Surrogate-model predictions for real and hypothetical materials:

Si0.9375Ge0.0625/Si0.75Ge0.25 on Si0.15625Ge0.84375(001) by ML-HSE06+SOC (remark: this method failed a lab check) -> valence band lineup (Si0.9375Ge0.0625 measured from Si0.75Ge0.25) -0.08 eV
junction between MgTe and Hg0.125Cd0.875S0.125Te0.875, pseudomorphic on CdTe(001) by ML-HSE06+SOC (remark: this method failed a lab check) -> valence band lineup (MgTe measured from Hg0.125Cd0.875S0.125Te0.875) -0.66 eV
junction between Si0.71875Ge0.28125 and Si0.6875Ge0.3125, pseudomorphic on InP(001) by ML-HSE06+SOC (remark: this method failed a lab check) -> valence band lineup (Si0.71875Ge0.28125 measured from Si0.6875Ge0.3125) -0.01 eV
GaSb/AlP0.1875Sb0.8125 on Al0.8125Ga0.1875Sb(001) by ML-HSE06+SOC (remark: this method failed a lab check) -> valence band lineup (GaSb measured from AlP0.1875Sb0.8125) 0.50 eV